Machine-learning estimates, not calculations

| compound | space group | system | method | result |
|---|---|---|---|---|
| diamond cubic elemental silicon | - | phosphorus-niobium pair (P_Si–Nb_Si) | ML-HSE06 | binding energy Eb (isolated defects minus complex) for n-type limit, EF = Ec 0.59 eV |
| zinc-blende GaAs | F-43m | interstitial Be next to interstitial Fe | ML-HSE06 | binding energy Eb (isolated defects minus complex) for p-type limit, EF = Ev -0.5 eV |
| CuAu-I ordered InGaAs2 | P-4m2 | F on As's site next to O on As's site, an ordered alloy | estimated HSE06 | binding energy Eb (isolated defects minus complex) for neutral pair from neutral constituents 0.69 eV |
| monoclinic hafnium(IV) oxide | - | scandium-rhenium pair (Sc_Hf–Re_Hf) | estimated HSE06 | binding energy Eb (isolated defects minus complex) for Re_Hf (q = 0) + Sc_Hf (q = -1) ⇌ (Re_Hf–Sc_Hf) (q = -1) 0.05 eV |
| 4H-carborundum | - | chlorine-nitrogen pair (Cl_i–N_Si) | ML-HSE06 | binding energy Eb (isolated defects minus complex) for N_Si (q = +1) + Cl_i (q = +1) ⇌ (N_Si–Cl_i) (q = +2) 0.9 eV |
| hafnon (hafnium(IV) silicate) | - | titanium-barium pair (Ti_Hf–Ba_Hf) | ML-HSE06 | binding energy Eb (isolated defects minus complex) for Ba_Hf (q = +1) + Ti_Hf (q = 0) ⇌ (Ba_Hf–Ti_Hf) (q = +1) 0.59 eV |
| wurtzite gallium mononitride | #186 | lithium-chlorine pair (Li_i–Cl_i) | ML-HSE06 | binding energy Eb (isolated defects minus complex) for EF = Ev + Eg/2 -0.06 eV |
| cubic aluminium arsenide | - | nickel-chlorine pair (Ni_i–Cl_i) | ML-estimated HSE06 | binding energy Eb (isolated defects minus complex) for Cl_i (q = -1) + Ni_i (q = 0) ⇌ (Cl_i–Ni_i) (q = -1) 0.4 eV |
| monoclinic zirconium(IV) oxide | #14 | nitrogen-boron pair (N_O–B_Zr) | ML-estimated HSE06 | binding energy Eb (isolated defects minus complex) for B_Zr (q = +1) + N_O (q = +5) ⇌ (B_Zr–N_O) (q = +6) 3.64 eV |
| hexagonal lanthanum sesquioxide | #164 | fluorine-carbon pair (F_O–C_La) | estimated HSE06 | binding energy Eb (isolated defects minus complex) for C_La (q = -5) + F_O (q = +1) ⇌ (C_La–F_O) (q = -4) 1.27 eV |
| zinc-blende ZnSe | #216 | nitrogen-carbon pair (N_Se–C_Se) | estimated HSE06 | binding energy Eb (isolated defects minus complex) for C_Se (q = +2) + N_Se (q = -1) ⇌ (C_Se–N_Se) (q = +1) 1.52 eV |
| 2H-moly disulfide | - | zinc-tantalum pair (Zn_Mo–Ta_Mo) | ML-predicted HSE06 | binding energy Eb (isolated defects minus complex) for EF = Ev + Eg/2 -0.4 eV |
| InGaZnO4 | P2/m | Cd on Ga's site next to a vacancy of In, an ordered alloy | ML-estimated HSE06 | binding energy Eb (isolated defects minus complex) for Cd_Ga (q = -1) + V_In (q = -3) ⇌ (Cd_Ga–V_In) (q = -4) -0.91 eV |
| beta-gallium sesquioxide | - | interstitial vanadium neighboring an aluminum-for-gallium substitution | estimated HSE06 | binding energy Eb (isolated defects minus complex) for neutral pair from neutral constituents 0.02 eV |
| rutile germanium(IV) oxide | - | nitrogen-tungsten pair (N_i–W_Ge) | surrogate HSE06 | binding energy Eb (isolated defects minus complex) for neutral pair from neutral constituents 2.08 eV |
| cubic red copper oxide (Cu2O) | #224 | zirconium-nitrogen pair (Zr_Cu–N_O) | ML-HSE06 | binding energy Eb (isolated defects minus complex) for N_O (q = 0) + Zr_Cu (q = +1) ⇌ (N_O–Zr_Cu) (q = +1) 0.46 eV |
| 2H-tungsten(IV) selenide | #194 | titanium-molybdenum pair (Ti_W–Mo_W) | ML-HSE06 | binding energy Eb (isolated defects minus complex) for EF = Ev + Eg/2 -0.19 eV |
| alpha-aluminum(III) oxide | - | bromine-beryllium pair (Br_O–Be_Al) | ML-predicted HSE06 | binding energy Eb (isolated defects minus complex) for Be_Al (q = +2) + Br_O (q = +2) ⇌ (Be_Al–Br_O) (q = +4) 1.01 eV |
| wurtzite AlN | P63mc | Cl on N's site next to Sb on Al's site | ML-predicted HSE06 | binding energy Eb (isolated defects minus complex) for Cl_N (q = +1) + Sb_Al (q = 0) ⇌ (Cl_N–Sb_Al) (q = +1) 1.53 eV |
| rutile SnO2 | - | Re on Sn's site next to Si on Sn's site | estimated HSE06 | binding energy Eb (isolated defects minus complex) for Re_Sn (q = +3) + Si_Sn (q = 0) ⇌ (Re_Sn–Si_Sn) (q = +3) 0.48 eV |
| cubic carbon (C) | #227 | tin-silicon pair (Sn_C–Si_C) | ML-predicted HSE06 | binding energy Eb (isolated defects minus complex) for Si_C (q = 0) + Sn_C (q = 0) ⇌ (Si_C–Sn_C) (q = 0) -3.18 eV |
| zinc-blende boron nitride | - | sodium-gallium pair (Na_i–Ga_B) | surrogate HSE06 | binding energy Eb (isolated defects minus complex) for Ga_B (q = 0) + Na_i (q = +1) ⇌ (Ga_B–Na_i) (q = +1) 0.22 eV |
| zinc-blende GaSb | F-43m | I on Sb's site next to a vacancy of Sb | ML-HSE06 | binding energy Eb (isolated defects minus complex) for I_Sb (q = 0) + V_Sb (q = -1) ⇌ (I_Sb–V_Sb) (q = -1) 0.87 eV |
| diamond-cubic germanium | - | fluorine-selenium pair (F_i–Se_Ge) | ML-predicted HSE06 | binding energy Eb (isolated defects minus complex) for Se_Ge (q = +2) + F_i (q = -1) ⇌ (Se_Ge–F_i) (q = +1) 0.86 eV |